Rough figures, taken from calculations and perturbed at random

{"compound": "HfZrO4", "space_group": "Pc", "system": "Y at a Zr site paired with a H_i interstitial, an ordered alloy", "method": "approximate HSE06", "binding energy (attraction positive) for Y_Zr(-1) + H_i(-1) → Y_Zr–H_i(-2) [eV]": 0.34}
{"compound": "silicon", "system": "nearest-neighbor pair of an oxygen interstitial and an extra, interstitial carbon atom", "method": "approximate HSE06", "binding energy (positive if they attract) (Fermi level at mid-gap) [eV]": 1.28}
{"compound": "C-type Y2O3", "system": "H interstitial with substitutional N on the O site as its nearest neighbour", "method": "approximate HSE06", "energy gain upon N_O(+2) + H_i(+1) → N_O–H_i(+3) [eV]": -0.45}
{"compound": "alpha-quartz SiO2", "system": "nearest-neighbor pair of sulfur replacing an oxygen atom and a S_O substitution", "method": "approximate HSE06", "binding energy (Fermi level at the conduction band's bottom) [eV]": -0.06}
{"compound": "bulk hexagonal BN", "system": "Mg in place of one B atom next to a vacant N site", "method": "approximate HSE06", "neutral-state association energy [eV]": 5.71}
{"compound": "diamond (C)", "system": "Si_C-V_C pair", "method": "approximate HSE06", "energy lowering upon pairing, Si_C(0) + v_C(0) → Si_C–v_C(0) [eV]": 5.04}
{"compound": "3C-SiC", "system": "single O atom replacing C next to B substituting for Si", "method": "approximate HSE06", "E_B (neutral) [eV]": 3.38}
{"compound": "baddeleyite (ZrO2)", "system": "C on the O site beside an Al_Zr substitution", "method": "approximate HSE06", "remark": "the host may rearrange around Al_Zr–C_O(+5); Al_Zr–C_O(+5) may not be converged; the host may rearrange around Al_Zr(+1); C_O(+6) may not be converged", "binding energy with the Fermi level at the host's own trapped hole's level [eV]": 1.52}
{"compound": "wurtzite GaN", "system": "nearest-neighbour configuration of substitutional C on the N site and substitutional Ca on the Ga site", "method": "approximate HSE06", "fixed-charge binding energy for C_N(-1) + Ca_Ga(-1) → C_N–Ca_Ga(-2) [eV]": -1.35}
{"compound": "HfO2", "space_group": "Pca21", "system": "Sc substituting for Hf paired with substitutional Si on the Hf sublattice", "method": "approximate HSE06", "energy gain upon Sc_Hf(-1) + Si_Hf(-1) → Sc_Hf–Si_Hf(-2) [eV]": 0.21}
{"compound": "beta-Si3N4", "system": "hafnium substituting for silicon next to silicon replacing a nitrogen atom", "method": "approximate HSE06", "remark": "Hf_Si–Si_N(+4) may not be converged", "binding energy of the pair in charge state +4 [eV]": 3.46}
{"compound": "hafnon, HfSiO4", "system": "complex of an Y atom occupying a Hf site and a vacant O site", "method": "approximate HSE06", "energy released by the reaction Y_Hf(-1) + v_O(+2) → Y_Hf–v_O(+1) [eV]": 0.56}